Approximate values from a learned model for known or invented materials (not calculations).

## Rb2KMg2F7 (space group I4/mmm)
ML-DFT (r2SCAN) results
effective mass of holes in the a–b plane: 6.5 m0

## CuCoCrO4 (space group P4122)
ML-r2SCAN+U results
effective mass of holes in the a–b plane: 5.3 m0

## K3TlAu6S5 (space group P31m)
ML-r2SCAN+rVV10 results
effective mass of holes in the a–b plane: 2.30 m0

## Cr2Ru2O11 (space group R-3c)
ML-r2SCAN+U results
effective mass of holes in the a–b plane: 2.19 m0

## Bi2ScS4F (space group P4/mmm)
ML-DFT (r2SCAN) results
effective mass of holes in the a–b plane: 0.284 m0

## K3TcH8 (space group I-42m)
ML-DFT (r2SCAN) results
effective mass of holes in the a–b plane: 16.1 m0

## GaAsS3 (space group P-62m)
ML-DFT (r2SCAN) results
effective mass of holes in the a–b plane: 1.42 m0

## strontium cyanamide (SrCN2) (space group P3121)
ML-DFT (r2SCAN) results
effective mass of holes in the a–b plane: 4.5 m0